Machine-learning estimates, not calculations

## I4_1/amd Sn(100) on top of Fm-3m NaCl(100)
ML-r2SCAN+rVV10 results
remark: this method failed a lab check: work of separation
work of separation: 0.25 J/m^2

## I4/mcm CoSn2(101) on top of P6_3/mmc Cr2AlC(10-10)
ML-r2SCAN+rVV10 results
work of separation: 1.83 J/m^2

## P4/nmm BaHCl(001) on top of Pa-3 MgSe2(110)
ML-r2SCAN+rVV10 results
work of separation: 0.36 J/m^2

## Mo(110) deposited on W2B(101)
ML-r2SCAN+rVV10 results
remark: this method has passed no lab check, and failed one on pairs that react
work of separation: 5.49 J/m^2

## Im-3m Ta(110) on top of I23 Bi12SiO20(110)
ML-r2SCAN+rVV10 results
remark: this method failed a lab check: work of separation
work of separation: 3.72 J/m^2

## Pnma Cr3C2(001) on top of F-43m GaSb(100)
ML-r2SCAN+rVV10 results
remark: this method failed a lab check: work of separation
work of separation: 2.42 J/m^2

## Pmc2_1 AlGaN2(010) [wurtzite (10-10)] on top of R-3m Ba3Nb2O8(0001)
ML-r2SCAN+rVV10 results
work of separation: 1.38 J/m^2

## I4_1/amd Mg2NF(101) on top of P2_1/m V2O5(001)
ML-r2SCAN+rVV10 results
work of separation: 0.83 J/m^2

## P6_3/mmc PdTe(0001) on top of Pmn2_1 WTe2(001)
ML-r2SCAN+rVV10 results
work of separation: 0.88 J/m^2

## Pnma CoB(110) on Pm-3m VTc(100)
ML-r2SCAN+rVV10 results
work of separation: 5.52 J/m^2

## Fm-3m Ag(100) on top of P4/mbm YB4(110)
ML-r2SCAN+rVV10 results
work of separation: 2.3 J/m^2

## C2/m Nb6C5(110) on top of Pm-3m HoHg(100)
ML-r2SCAN+rVV10 results
work of separation: 3.49 J/m^2